Estimates from a network trained on simulations for materials that may not exist (not first-principles results):

With ML-r²SCAN, we obtain for orthorhombic LiAlO2 (Pnma, #62) a formation energy of -2.94 eV/atom.
Calculations on Cu45Sn12TeSe2 (Cmcm) with ML-r²SCAN yield a formation energy of -0.01 eV/atom.